Note: every value here is a machine-learned estimate of the named method's result; none was calculated or measured. Some random noise has been added.

Modelling the Li interstitial at the interface that SiGe(110) forms with Tm (remark: an idealized interface) with ML-r2SCAN, one finds that the segregation energy is about -1.1 eV.
For the Sr(111)-on-CuAl2-type W2B(101) interface carrying 1.1e15 atoms/cm² of O (remark: this method has passed no lab check, and failed one on pairs that react), we find the ML-r2SCAN+rVV10 relaxed work of separation (impurity left on the energetically preferred surface) to be 1.9 J/m².
If you need the neutral-state binding energy for one Se atom in place of a host Si atom and the C-on-Si substitution in adjacent positions in the SiGe (F-43m) lattice, ML-HSE06 gives 0.3 eV.
The ML-r2SCAN prediction for the minimum segregation energy (interface minus semiconductor interior, at the most favourable site) of C at an interstitial site in the interfacial region of TiRu/Si(001) (remark: an idealized interface) is -1.78 eV.
If you need the relaxed film-substrate work of separation for a layer of Cd(0001) on a substrate of rock salt-type CaO(110) with a sheet density of 8.0e14 C atoms per cm² sandwiched between them (remark: not checked against measurements), ML-r2SCAN gives 0.0 J/m².
Note that the ML-r2SCAN work of separation (relaxed separated slabs minus the joined interface, per unit area, with the impurity on its preferred side) for Nb(110) on ZrO2(101) (tetragonal zirconia structure) with Mn at a dose of 1.0e15 cm^-2 trapped beneath the film (remark: not checked against measurements) is about 2.1 J/m².
Density functional theory with ML-HSE06 puts the defect-pair binding energy for Ta occupying one Si site and substitutional Mg in adjacent positions in the silicon lattice (remark: all defects neutral) at 2.7 eV.
This section concerns a layer of Ir(111) on a substrate of wurtzite-type ZnO(10-10) with H at 4.0 atoms per nm² sandwiched between them (remark: this method failed a lab check: a work of adhesion's change between two substrates), whose work of separation (relaxed separated slabs minus the joined interface, per unit area, with the impurity on its preferred side) in ML-r2SCAN+rVV10 is 1.78 J/m².
The ML-r2SCAN prediction for the segregation energy per atom (most stable interface position minus a position inside the semiconductor) of Ru (hcp) on Ge(111) with a substitutional Te atom at the interface (remark: an idealized interface) is about -2.26 eV.
The ML-HSE06 result for the interstitial trapping energy of an extra vanadium atom between lattice sites trapped by a vacancy whose nearest neighbours include three Te in silicon (remark: all defects neutral) is 1.3 eV.
ML-r2SCAN puts the dopant segregation energy for an interstitial Au atom at the SiGe3(001) face beneath a layer of amorphous Ta0.8Zr0.2O2.4 (remark: an idealized interface; a learned potential made the glass) at about -0.7 eV.
If you need the best-site segregation energy (interface minus semiconductor interior) for interstitial Cl at the interface between WSi2 (MoSi2 type) and Ge(110) (remark: an idealized interface), ML-r2SCAN gives -2.2 eV.
The predicted defect-defect binding energy for a single Fe interstitial and a single Mn interstitial in adjacent positions in the SiGe, ordered as zinc blende (the real alloy is random) lattice (remark: all defects neutral), using ML-HSE06, is about 1.25 eV.
ML-r2SCAN+rVV10 relaxed separation work (lower of the values for leaving the impurity on the film or on the substrate) for the TiN(001)/TaN(10-10) (tungsten carbide structure) junction incorporating N at a coverage of 0.60 ML (remark: this method has passed no lab check, and failed one on pairs that react): 0.4 J/m².
The value we adopt for the ML-r2SCAN bulk-to-interface transfer energy (dopant energy at the best interface site minus that in the semiconductor) of Ga on a host lattice site at the interface of Ge(111) with an overlayer of V3Rh (relaxed from COD 1538188) (remark: an idealized interface) is -0.37 eV.
The ML-r2SCAN value of the energy of segregation (dopant at the optimal interface site minus dopant in the semiconductor) for an extra Sc atom between lattice sites at the plane of contact between Er5Si3 and Ge(111) (remark: an idealized interface) is -1.7 eV.
